Values estimated by a neural network for materials that may not exist:

[ML-r2SCAN+U] PuK2RbO5 in Immm, (001) face, from the bulk band edges: ionisation energy = 3.52 eV
[ML-DFT-r2SCAN] GaMgLaTe4 in Ama2: ion-clamped dielectric constant (r²SCAN) = 7.91
[ML-RPBE] Au7Ga2Zn6Mg in P321, (11-21) face: energy of oxygen adsorption with the revised Perdew–Burke–Ernzerhof (RPBE) functional = 0.07 eV
[ML-DFT-r2SCAN] SiC3 in Pnnm, interchange of one C atom and one Si atom, charge: 0: site-exchange energy for two neighboring atoms = 3.56 eV
[ML-r2SCAN+rVV10] NaI(100) (Fm-3m) deposited on MnAs(10-10) (P63/mmc) (remark: this method failed a lab check): interface separation energy = 0.29 J/m²
[ML-DFT-r2SCAN] Ni12Sn3Sb in P4/mmm, (112) surface: electron work function = 4.62 eV
[ML-DFT-r2SCAN] caesium hexafluorogermanate in P-3m1: hole effective mass m_p* = 24.1 m0
[ML-DFT-r2SCAN] Rh3LaAs2 in C2/m: estimated band gap = 0.00 eV
[ML-DFT-r2SCAN] Ni3HRu18Se6O4 in P2/m, (11-1) face: specific surface energy = 1.13 J/m²
[ML-DFT-r2SCAN] Ti2CaBaO6 in I4mm, interchange of one Ba atom and one Ca atom, charge: 0: site-exchange energy for two neighboring atoms = -0.06 eV
[ML-DFT-HSE06] copper indium disulfide in Pna21, substitutional nitrogen impurity at the sulfur site (remark: further charges may be stable): (0/−) defect level above the top of the valence band = 0.37 eV
[ML-DFT-r2SCAN] Mo4Cr2Ti6C11 in P63/mmc: enthalpy of formation = -0.58 eV/atom
[ML-DFT-r2SCAN] Ag2HPO3 in P21/c, calculated at 300 K: lattice thermal conductivity κ_l in the absence of isotopic disorder = 0.74 W/(m·K)
[ML-DFT-r2SCAN] Fe2SrC2 in I4/mmm: bulk resistivity at room temperature = 38.4 uOhm cm
[ML-r2SCAN+rVV10] C3H8CdN2O6 in P212121: effective mass of electrons = 4.4 m0
[ML-DFT-r2SCAN] BaPt2Ge2 in Cmcm, (001) surface: electron work function = 1.60 eV